Estimated by a model fitted to DFT

We ran ML-estimated hybrid DFT (HSE06) on the Y–Sn complex (Y_Ga–Sn_Ga) in GaAs and found that its binding energy (positive means attraction) for neutral defects is -0.01 eV. When the N–In complex (N_i–In_Hf) in monoclinic HfO2 (space group P21/c, no. 14) is calculated with ML-estimated hybrid DFT (HSE06), the binding energy (positive means attraction) for neutral defects is 2.53 eV. When the Cr–Zn complex (Cr_i–Zn_Ga) in GaN is calculated with surrogate hybrid DFT (HSE06), the binding energy (positive means attraction) for (Zn_Ga-Cr_i)^× from Zn_Ga′ + Cr_i^• is 0.98 eV. When Ag on C's site next to Al on C's site in 4H-SiC (space group P63mc) is calculated with ML-predicted hybrid DFT (HSE06), the binding energy (positive means attraction) for (Ag_C-Al_C)^•• from Ag_C^• + Al_C^• is 1.4 eV. When the Na–Zn complex (Na_i–Zn_Si) in Si is calculated with ML-estimated hybrid DFT (HSE06), the binding energy (positive means attraction) for n-type limit, EF = Ec is 1.12 eV.